Machine-learning estimates (not calculations)

formula & theory & remark & result \\
\hline
I-42d ZnSnSb2(110) on I-42m Cu2CdSnS4(103), fit 3 & ML-r²SCAN+rVV10 with HSE06 band edges & - & hole barrier from ZnSnSb$_2$ into Cu$_2$CdSnS$_4$ 0.7 eV \\
amorphous Zn46Co30Ti24 oxide & ML-r²SCAN+rVV10 & a learned potential made the glass & density (d) 5.1 g/cm³ \\